formula & space group & system & functional & remark & result \\
\hline
molybdenum disilicide (001)/Sr4P2O(110) interface & - & - & ML-r²SCAN+rVV10 with HSE06 band edges & this method failed a lab check & Ec − EF at the interface 1.43 eV \\
Al0.125Ga0.875P0.625Sb0.375/aluminum arsenide, pseudomorphic on InP(001) & - & - & ML-HSE06 + spin-orbit coupling & this method failed a lab check & barrier height for holes going from Al0.125Ga0.875P0.625Sb0.375 to AlAs 0.68 eV \\
AlB2CoO6 & R-3, #148 & - & ML-r²SCAN+U & without LO-TO splitting & maximum zone-center phonon frequency (no LO-TO splitting) 1283 cm^-1 \\
FeRuSiTi & F-43m, #216 & platinum substituting for silicon (PtSi) & ML-HSE & further charges may be stable & (0/-1) acceptor level above the valence band 0.63 eV \\
amorphous Fe73B27 oxide & - & - & ML-r²SCAN+rVV10 & a learned potential made the glass & density ρ 4.28 g/cm³ \\
amorphous SiO2/HfO2 interface modified by an oxide layer of 50 at.% Ga and 50 at.% Pr on a cation basis & - & - & ML-r²SCAN & a learned potential made the glass; this method failed a lab check; the HfO2 is largely crystalline & threshold-voltage change (ΔVTH) -0.331 V \\
scandium monoselenide contact on 6H-SiC(000-1) & - & - & ML-r²SCAN with HSE06 band edges & this method failed a lab check & Ec − EF at the interface 1.99 eV \\
Ag4Al7Li3Mg6Se20 & I-4, #82 & - & ML-r²SCAN+rVV10 & - & heat of formation -1.09 eV per atom \\
Na2NpMgS4 & P2/m & - & ML-r²SCAN & - & me* 8.3 m0 \\
As2MgNa4 & R-3m, #166 & - & ML-r²SCAN and r²SCAN+rVV10 & - & static dielectric constant 11.2 \\
ordered Ti3Al0.5In0.5 & P-6m2, #187 & - & ML-r²SCAN & - & Drude plasma frequency 1.72 eV \\
Li10P4Zn & P-43m, #215 & at 300 K & ML-r²SCAN+rVV10 & - & isotopically pure κph 3.16 W/m-K \\